Output of a DFT surrogate for real and hypothetical materials

[ML-HSE06+SOC] Ga0.75In0.25P–Hg0.625Cd0.375S0.875Te0.125 heterointerface on InP(001): estimated second layer's gap = 0.64 eV
[ML-HSE06+SOC] In0.25Al0.75N/In0.25Al0.125Ga0.625N on GaN(10−10): estimated second layer's gap = 2.6 eV
[ML-HSE06+SOC] AlAs0.3125Sb0.6875/Hg0.4375Cd0.5625Se on InP(001): estimated second layer's gap = 0.60 eV
[ML-HSE06+SOC] In0.75Ga0.25As0.25Sb0.75–indium arsenide heterointerface on In0.6875Al0.3125As(001): estimated second layer's gap = 0.34 eV